Approximate values from a learned model for possibly hypothetical materials (not calculations)

Sr2ZnCu3O6 (Cmc2_1)
functional: ML-r2SCAN meta-GGA
maximum harvesting FOM (e31,f)²/(ε_0ε_r): 1.93 GPa

RaCaZn2F8 (I-4)
functional: ML-r2SCAN meta-GGA
maximum harvesting FOM (e31,f)²/(ε_0ε_r): 1.11 GPa

HfP2Se7 (P1)
functional: ML-r2SCAN+rVV10 and r2SCAN
maximum harvesting FOM (e31,f)²/(ε_0ε_r): 0.25 GPa

NiCoNb4O12 (P1)
functional: ML-r2SCAN+U and HSE06
maximum harvesting FOM (e31,f)²/(ε_0ε_r): 1.47 GPa

ordered Mg0.5Cd0.5S (P3m1)
functional: ML-r2SCAN+rVV10 and r2SCAN
maximum harvesting FOM (e31,f)²/(ε_0ε_r): 3.47 GPa

ordered Sr0.5Ba0.5ZnF4 (I-4)
functional: ML-r2SCAN meta-GGA
maximum harvesting FOM (e31,f)²/(ε_0ε_r): 0.99 GPa

Na3TaBi6O19 (R3c)
functional: ML-r2SCAN meta-GGA
maximum harvesting FOM (e31,f)²/(ε_0ε_r): 1.66 GPa

IrSF (P3m1)
functional: ML-r2SCAN+rVV10 and r2SCAN
maximum harvesting FOM (e31,f)²/(ε_0ε_r): 1.87 GPa

V3InF8 (P1)
functional: ML-PBEsol+U
maximum harvesting FOM (e31,f)²/(ε_0ε_r): 1.44 GPa

GaGeAsO (P3m1)
functional: ML-r2SCAN+rVV10 and r2SCAN
maximum harvesting FOM (e31,f)²/(ε_0ε_r): 1.39 GPa

ZnTl2Te2Se2 (P1)
functional: ML-r2SCAN+rVV10 and r2SCAN
maximum harvesting FOM (e31,f)²/(ε_0ε_r): 1.38 GPa

SrSGa2O5 (C2)
functional: ML-r2SCAN meta-GGA
maximum harvesting FOM (e31,f)²/(ε_0ε_r): 4.32 GPa